ML-r2SCAN+rVV10 with HSE06 band edges gives PdSb2 (111)/RbLaS2 (10-11) (remark: this method failed a lab check) an E_c − E_F at the interface of 1.17 eV.
ML-RPBE predicts that the Ga3BiAs2(0 1 1) surface (#71) has a surface energy per unit area of 0.23 J m⁻².
ML-r2SCAN+rVV10 with HSE06 band edges predicts that TiS3 monolayer contacted by Re (0001) (remark: this method failed a lab check) has an E_c − E_F at the interface of 0.02 eV.
ML-r2SCAN+rVV10 gives monolayer SnSe on Al(110) an energy per unit area to separate the interface into unrelaxed slabs of 1.04 J m⁻².
ML-r2SCAN with HSE06 band edges predicts that the point defect N(S) in La(SH)3 (#176) (at the defect's most favorable μ limit) (remark: further charges may be stable) has an E_form (E_F at midgap) of 2.52 eV.
ML-DFT-r2SCAN gives a dilute Y solute in W (Im-3m) a dissolution energy from the elemental solute of 2.49 eV.
ML-r2SCAN on a learned potential's paths predicts that Ta vacancy migration in RhTaMoO7 (#9) (ion charge: 2, path: the easiest) has a migration barrier of 2.98 eV.
ML-DFT-r2SCAN gives Ca7Sc7Si3Pt4 (#6) a G of 27.5 GPa.
ML-DFT-HSE06 gives Ga2SrZrO6 (#146) a total (electronic + ionic) dielectric constant of 20.0.
ML-DFT-r2SCAN gives the neutral point defect Va(O) in Bi3VO7 (#20) (under oxygen-rich conditions) an E_f of 2.33 eV.
ML-DFT-r2SCAN gives the neutral point defect Va(La) in LaPt5Sn2 (#71) (under lanthanum-rich conditions) an E_f of 4.93 eV.
ML-r2SCAN+rVV10 predicts that Ge8H21O5 (#19) has a hole effective mass m_h* of 7.4 m0.
ML-DFT-r2SCAN predicts that the (01-11) surface of Hf2(CN2)N2 (P-3m1) (from the bulk band edges) has a VBM depth below vacuum of 5.75 eV.
ML-DFT-r2SCAN gives ZnIrRhO4 (#74) a G of 61 GPa.
ML-r2SCAN+rVV10 predicts that Si (100) with a RbHoO2 (0001) overlayer, coincidence cell 3 (remark: this method failed a lab check) has an interfacial work of separation of 0.44 J m⁻².
ML-DFT-r2SCAN predicts that YNi in contact with AlGaSb2 (001) has an areal energy density of the interface of -0.75 J m⁻².
ML-DFT-HSE06 gives Li4MgO3 (#166) an ε_∞ of 2.81.
ML-DFT-r2SCAN predicts that La6MgAl4In3 (#63) has a G of 30.2 GPa.
ML-r2SCAN with hybrid band edges predicts that Ga2AsSb covered by a-Y2O3 (remark: a learned potential made the glass; this method failed a lab check) has a conduction-band offset (Y2O3 minus Ga2AsSb) of 2.16 eV.
ML-DFT-r2SCAN predicts that the interchange of one Ac atom and one Pb atom in AcPb2 (#141) (charge: 0) has an E_f (close antisite pair) of 1.12 eV.
ML-r2SCAN+rVV10 gives CaPtO3 (110) with a Te4O9 (0001) overlayer (remark: this method failed a lab check) an interfacial work of separation of 1.27 J m⁻².
ML-DFT-r2SCAN predicts that amorphous Si71Al23Ti6 oxide (remark: a learned potential made the glass) has a per-atom formation energy of -2.95 eV/atom.
ML-DFT-r2SCAN gives the RbTi2OSe2(0 0 1) surface (#123) a WF of 1.34 eV.
ML-DFT-r2SCAN predicts that the crystalline NbZrC2–a-Al2O3 interface, with 2 O/nm² at the interface (remark: a learned potential made the glass; this method failed a lab check) has an eWF of 5.34 eV.
ML-DFT-r2SCAN predicts that YPd2Ga4 (#62) has an intraband plasma frequency of 4.19 eV.
ML-r2SCAN with HSE06 band edges gives the point defect La(O) in YVO4 (#88) (at the defect's most favorable μ limit) (remark: further charges may be stable) an E_form (E_F at midgap) of 3.01 eV.
ML-DFT-r2SCAN gives amorphous Si84Mo16 oxynitride with 30% N (remark: a learned potential made the glass) a static relative permittivity of 6.64.
ML-r2SCAN+U predicts that La4Mg3O9 (Pnma) has a formation energy of -3.44 eV/atom.
ML-DFT-HSE06 gives the point defect S(Te) in MgTe2 (#205) (remark: further charges may be stable) an ε(+1/0) − E_v of 0.01 eV.
ML-DFT-HSE06 gives AlPO3 (#143) an estimated band-gap energy of 4.64 eV.
ML-r2SCAN+D3 gives glassy Se-Ge-Si-Te (29 at.% Ge, 24 at.% Si and 16 at.% Te, balance Se) (remark: a learned potential made the glass) an estimated energy gap excluding band tails of 1.38 eV.
ML-DFT-r2SCAN gives crystalline Mo3TiC4 on amorphous HfSiO4 with 4.5 O/nm² between them (remark: a learned potential made the glass; this method failed a lab check) an eWF of 4.46 eV.